Machine-learning estimates, not calculations

ML-estimated HSE06 predicts that the nearest-neighbour configuration of one Cd atom in place of a host Hf atom and S on the O sublattice in m-HfO2 has a binding energy of the complex formed via Cd_Hf(-2) + S_O(+2) → Cd_Hf–S_O(0) of 1.94 eV.